| crystal | space group | case | theory | result |
|---|---|---|---|---|
| Ca6Tl4Bi6S9O8 | P21 | (001) surface | ML-r²SCAN | meta-GGA (r2SCAN) adsorption energy for *H 0.6 eV |
| Ag$_{27}$Fe$_2$Ni$_4$ | No. 1 | (001) surface plane | ML-r²SCAN | r2SCAN-calculated adsorption energy E$_{ads}$ for CH$_3$ 0.9 eV |